# Learned estimates of DFT results (not simulated directly)

When orthorhombic La3GeSe (space group Ama2) is calculated with ML-r²SCAN, the cohesive energy E_c is 4.9 eV/atom.

We ran ML-r²SCAN on monoclinic Be3Se2S (space group Cc) and found that its transverse sound velocity is 4.0 km/s.

When BaMg2P2(10-11) on an Al4CO4(110) substrate is calculated with ML-r2SCAN+rVV10, the minimum interfacial distance is 2.0 Å.

When tetragonal Y6CrGa2 (space group I4mm) is calculated with ML-r²SCAN, the cohesive energy E_c is 4.0 eV/atom.

We ran ML-r2SCAN+U and HSE06 on rhombohedral PbFe3(PO4)(TeO4)(OH)6 (space group R3m) and found that its magnitude of d_h is 2.2 pC/N.

We ran ML-r²SCAN on monoclinic LaRhSn11 (space group C2/m) and found that its dielectric loss factor ε″ at 633 nm wavelength is 32.

We ran ML-r²SCAN on monoclinic Na2Cu2LaS4 (space group C2/m) and found that its predicted smallest direct band-gap energy E_g,dir is 0.5 eV.

We ran ML-r²SCAN on rhombohedral Pb3Y5B8 (space group R-3m) and found that its Young's modulus E is 141 GPa.

We ran ML-r²SCAN on hexagonal RaGa12O19 (space group P63/mmc) and found that its bulk modulus −V(∂P/∂V) is 190 GPa.

We ran ML-r²SCAN on orthorhombic La4Rh3Si (space group Pmm2) and found that its elastic modulus c66 is 17 GPa.

We ran ML-r²SCAN on hexagonal Sr15Sc8Ag3P24 (space group P-62m) and found that its imaginary part of the interband dielectric function at 1.25 eV is 3.2.

When monoclinic La3AsPd5Pt3S2 (space group Pm) is calculated with ML-r²SCAN, the imaginary part of the interband dielectric function at 1.5 eV is 18.

We ran ML-r²SCAN on cubic TiVMn2 (space group Fm-3m) and found that its r.m.s. Fermi speed is 4.4 ×10⁵ m/s.

We ran ML-r2SCAN+rVV10 shifted to the HSE06 gap on triclinic Ge3H5N9 (space group P-1) and found that its constringence is 40.

We ran ML-r2SCAN+U on orthorhombic Cr2ZrSiS8 (space group Cmmm) and found that its smallest intraband plasma frequency is 0.8 eV.

When hexagonal Bi3MnSiSe7 (space group P63) is calculated with ML-r2SCAN+rVV10, the transverse sound velocity is 1.5 km/s.

We ran ML-r²SCAN on Ca2RhIrGa6 (space group R-3m) and found that its imaginary part of the interband dielectric function at 2 eV is 17.

When Co3Al9Ga (space group P63/mmc) is calculated with ML-r²SCAN, the reflectance (λ = 650 nm) is 58 %.

When amorphous Hf58P42 oxide is calculated with ML-r2SCAN+rVV10 (remark: a learned potential made the glass), the average nearest-neighbor bond length is 1.92 Å.

When hexagonal BaAs (space group P-62m) is calculated with ML-r2SCAN+rVV10 and r2SCAN, the highest piezoelectric d constant for shear deformation is 5 pC/N.

When orthorhombic Y5Th3Al3Zn12 (space group Cmmm) is calculated with ML-r²SCAN, the reflectance (λ = 550 nm) is 60 %.

When cubic Fr6Cs4Rb5Eu5F30 (space group Fm-3m) is calculated with ML-r2SCAN shifted to the HSE06 gap, the absorption threshold for vertical transitions at α = 10 μm⁻¹ is 8.0 eV.

When orthorhombic Mn5Cr4Ge (space group Cmcm) is calculated with ML-r²SCAN, the volume is 14 Å^3/atom.

We ran ML-r²SCAN on hexagonal Hf6GaAu2 (space group P-62m) and found that its formation energy with SOC is -0.4 eV/atom.